Surrogate-model predictions

rhombohedral LaAlO3 [R-3c], interstitial H next to interstitial Ni
functional: estimated hybrid DFT (HSE06)
binding energy (positive if they attract) (H_i(+1) + Ni_i(+2) → H_i–Ni_i(+3)): 0 eV

wurtzite AlN, Re_Al–S_N center
functional: ML-estimated hybrid DFT (HSE06)
binding energy (positive if they attract) (Fermi level at the valence band's top): -1.79 eV